Estimates for ideal, clean interfaces

Within estimated r2SCAN+rVV10, Al₃Sc (111) in contact with Li₃PO₄ (010) (remark: this method failed a lab check: a work of adhesion's change between two substrates) is found to have a work of separation of 0.91 J/m². a Nb₅Se₄ (100)/MnGa (001) stack was studied in estimated r2SCAN+rVV10, where its work of separation equals 1.56 J/m². a ZrPtGe (001)/TaGe₂ (10-10) stack was studied in estimated r2SCAN+rVV10, where its work of separation equals 2.93 J/m². a FeAl₆ (100)/VTc (100) stack was studied in estimated r2SCAN+rVV10, where its work of separation equals 5.12 J/m². a LaNi₂ (110)/Rh (111) stack was studied in estimated r2SCAN+rVV10, where its work of separation equals 4.03 J/m². Within estimated r2SCAN+rVV10, Fd-3m LaPt2(111) on P63/mmc Ti3Al(10-10) is found to have a work of separation of 3.37 J/m². P-4m2 AlInP2(112) [zincblende (110)] on P4/nmm BaHI(001) was studied in estimated r2SCAN+rVV10, where its work of separation equals 0.22 J/m². Within estimated r2SCAN+rVV10, P6/mmm BaAg5(11-21) on Pm-3m PdCu3(110) is found to have a work of separation of 2.43 J/m². Within estimated r2SCAN+rVV10, a CuGaSe₂ (101)/Ar (100) stack is found to have a work of separation of 0.13 J/m². F-43m CdTe(110) on Pa-3 MgSe2(110) was studied in estimated r2SCAN+rVV10, where its work of separation equals 0.79 J/m². Within estimated r2SCAN+rVV10, a LaYO₃ (100)/InGaAs₂ (001) [zincblende (100)] stack is found to have a work of separation of 1.08 J/m². a cubic TaN (100)/Y₅Ge₃ (10-10) stack was studied in estimated r2SCAN+rVV10, where its work of separation equals 2.3 J/m². Pm-3m TbMg(100) on Fm-3m Ag(111) was studied in estimated r2SCAN+rVV10, where its work of separation equals 2.31 J/m². Within estimated r2SCAN+rVV10, a HfRu (111)/TlI (001) stack (remark: this method failed a lab check: work of separation) is found to have a work of separation of 1.57 J/m². Within estimated r2SCAN+rVV10, a VRh₃ (100)/Rb₃AuO (100) stack (remark: this method failed a lab check: work of separation) is found to have a work of separation of 1.22 J/m². an Au (100)/orthorhombic CsPbBr₃ (010) stack was studied in estimated r2SCAN+rVV10 (remark: this method failed a lab check: work of separation), where its work of separation equals 0.68 J/m². Pm-3m ZrRu(100) on Pbcn Mo2C(010) was studied in estimated r2SCAN+rVV10, where its work of separation equals 4.63 J/m². Within estimated r2SCAN+rVV10, a Na (110)/HfSiS (001) stack is found to have a work of separation of 0.73 J/m². Within estimated r2SCAN+rVV10, a Hf₂S (0001)/Mo (100) stack is found to have a work of separation of 5.12 J/m². Within estimated r2SCAN+rVV10, a Nb (100)/Ti₅Si₄ (100) stack is found to have a work of separation of 4.21 J/m². Pb (111) in contact with LiTaO₃ (11−20) was studied in estimated r2SCAN+rVV10 (remark: this method failed a lab check: a work of adhesion's change between two substrates), where its work of separation equals 0.43 J/m². a Pt (110)/HgIn (01-12) stack was studied in estimated r2SCAN+rVV10, where its work of separation equals 3.36 J/m². Within estimated r2SCAN+rVV10, a B₆O (01-12)/cubic ZnS (100) stack is found to have a work of separation of 2.49 J/m². a Ra (110)/ZrN (100) stack was studied in estimated r2SCAN+rVV10, where its work of separation equals 0.74 J/m².